Estimates, from a fitted model

Table. ML-estimated band-gap energy [eV].
AgSbPbOSe2: 1.31
Cs₃Sb₂F₀.₇Br₈.₃: 2.52
Ca₂Y₂Zn₅O₁₀ (#69): 3.86
Ge0.62TePb0.38: 0.48
Sr₃Ga₂(PO₄)₄: 5.81
Ag8SnTe6: 0.51
Cu₂ZnSn₀.₁₅Ge₀.₈₅S₄: 2.01
TlSb₄S₀.₀₆Se₂.₉₄: 0.71
In₃Cd₂Ag₃S₈: 1.91
ScKTe₂: 1.67
CeOF: 3.10
KEuGeSe₄: 1.39
BiCuGeS₄: 1.28
SrLi6Mg2P4: 2.13
BAsS₄: 2.67
Ba₂Bi₂Sb₂S₃O₅: 2.15